- Rh(111) on MoB(110) (α-MoB structure): ML-r²SCAN+rVV10 (remark: this method failed a lab check) work of separation W_sep 4.61 J/m2
- Pt(001)/TiC(001) interface: ML-r²SCAN+rVV10 (remark: this method failed a lab check) work of separation W_sep 3.59 J/m2
- Cu3Au(111)/ZrSiO4(100) interface: ML-r²SCAN+rVV10 (remark: this method failed a lab check) work of separation W_sep 0.78 J/m2
- Fe(110)/B-terminated MoB2(0001) interface: ML-r²SCAN+rVV10 (remark: this method failed a lab check) work of separation W_sep 4.71 J/m2
- Y(0001) on Al-ended LiAlO2(101) (γ-LiAlO2 structure): ML-r²SCAN+rVV10 (remark: this method failed a lab check) work of separation W_sep 2.40 J/m2
- K(110)/PbWO4(001) interface: ML-r²SCAN+rVV10 (remark: this method failed a lab check) work of separation W_sep 0.66 J/m2
- Zn(0001)/LaOBr(001) interface: ML-r²SCAN+rVV10 (remark: this method failed a lab check) work of separation W_sep 0.28 J/m2
- Pb(001) on Ti2N(110) (anti-rutile structure): ML-r²SCAN+rVV10 (remark: this method failed a lab check) work of separation W_sep 2.22 J/m2
- W(110)/AlF3(01−12) interface: ML-r²SCAN+rVV10 (remark: this method failed a lab check) work of separation W_sep 0.72 J/m2
- CuAu(101)/Sr-terminated SrSnO3(010) interface: ML-r²SCAN+rVV10 (remark: this method failed a lab check) work of separation W_sep 0.82 J/m2
- Cu(111) on Sn-ended CaSnO3(010) (orthorhombic perovskite structure): ML-r²SCAN+rVV10 (remark: this method failed a lab check) work of separation W_sep 1.64 J/m2
- CuPd(110)/TiB(210) interface: ML-r²SCAN+rVV10 (remark: this method failed a lab check) work of separation W_sep 4.03 J/m2